Estimates from a network trained on simulations for real and hypothetical materials.

Ta3GaN6 in #141 | ML-HSE | high-frequency dielectric constant ε_∞ 9
YInO3/YLu0.75Ga0.25O3 heterojunction (substrate: LaScO3(001)) | an ML model of a dielectric-dependent hybrid+SOC (remark: this method failed a lab check) | valence band lineup (YInO3 measured from YGa0.25Lu0.75O3) -0.2 eV
Co host with Sb solute at T = 700 K | ML-r²SCAN | segregation free energy at grain boundaries (ΔF_seg) -0.7 eV
Hg12Ga7ScO24 in #216 | ML-r²SCAN | ε_elec from r2SCAN 6.0